Estimates, from a fitted model

# ML-estimated volume per atom [Å³]; ML-estimated ΔH_f [eV atom⁻¹]; ML-estimated linear expansion coefficient [10⁻⁶/K]; ML-estimated highest phonon frequency [meV]; ML-estimated volume modulus [GPa]
EuMnO6RuSr | 12.05 -2.43 9.7 86.6 154
HfMg2O4 | 11.10 -3.42 8.5 91.1 147
ZrBa3.3Sr0.7P4 | 30.9 -1.30 13.0 43.0 40.7
Bi2O4Sr | 18.19 -1.82 17.7 79.3 26.5
Cs5Zr2.4Ti3.6AgSe27 | 29.5 -1.02 19.9 42.2 20.5
YbSr(MgBi)4 | 30.3 -0.64 15.8 29.4 36.5
P2S5Zn2 | 20.8 -0.53 12.7 65.6 30.7
MnH9N2F3Br2 | 11.75 -1.12 26.3 330 20.3
Ge3MnRbY3 | 24.9 -0.72 15.0 32.1 59
K7SrAl15Bi2O30 [R32] | 15.21 -2.95 10.5 116 59
TiSeCl3 | 26.2 -1.51 26.7 53.1 14.7
Er2MoO2 | 15.01 -2.38 10.7 59.8 145
Cs3CuOS9 | 29.2 -0.70 27.4 101 14.0
As2KSm | 28.5 -1.03 19.2 29.8 39.9
CdH6N4O2S4 | 13.15 -0.19 24.9 340 14.1
C4RuTi3 | 10.15 -0.69 8.1 89.2 267
KGaI2 | 38.3 -1.00 37.1 20.3 12.8
O5Se11Sr6V4 | 22.5 -1.90 17.1 89.5 41.2
CaTa4H6S2O16 | 11.60 -2.20 12.3 290 67
BiCuK2 | 33.4 -0.30 37.2 26.0 17.3
H2PrO3 | 10.49 -2.25 15.4 353 78
NiO9P2SrTi | 12.25 -2.74 8.1 145 84
Na0.5Li0.5SmCuP2O11 | 13.81 -2.17 11.9 156 50.1
AuPdAg2 | 16.23 -0.11 14.9 22.3 141